| formula | space group | system | functional | remark | result |
|---|---|---|---|---|---|
| MgIr2Zn3B2 | P3m1 | - | ML-r2SCAN meta-GGA | - | bulk modulus B 156 GPa |
| FeLi4O6V | C2, no. 5 | - | ML-r2SCAN+U | - | mh* 3 m₀ |
| P21/m HfS3(001) on P-6m2 GaSe(0001) | - | - | ML-r2SCAN+rVV10 | this method failed a lab check | interface separation energy 0.3 J/m2 |
| AlCuIrTi | F-43m, no. 216 | - | ML-DFT (PBEsol) | - | resistivity ρ at 300 K 66 μΩ cm |
| Ga2InTe3 | C2/m, no. 12 | substitutional Ni impurity at the In site (Ni_In) | an ML model of the study of a defect (r2SCAN+rVV10, against HSE06's band edges) | further charges may be stable | defect formation energy E_f (EF at midgap, most favorable chemical potentials) 1.3 eV |
| PbTiO3/BaTiO3 on GdScO3(001) | - | - | an ML model of a dielectric-dependent hybrid with spin–orbit coupling | this method failed a lab check | valence band offset ΔEv (positive if lower in the second layer) 0.9 eV |
| CoGaPdSc | F-43m, no. 216 | - | ML-DFT (PBEsol) | - | predicted bandgap 0.0 eV |
| amorphous Sn82Hf18 oxide | - | - | ML-r2SCAN+rVV10 | a learned potential made the glass | density ρ 7.1 g/cm^3 |